Estimates for ideal, clean interfaces

Calculations on the CuAu3(100)/PbF2(110) interface with ML-predicted r2SCAN+rVV10 (remark: this method failed a lab check: work of separation) yield a work of separation of 0.62 J m-2. With ML-predicted r2SCAN+rVV10, we obtain for P63/mmc V2AlC(0001) on Fddd TiSi2(111) a work of separation of 4.03 J m-2.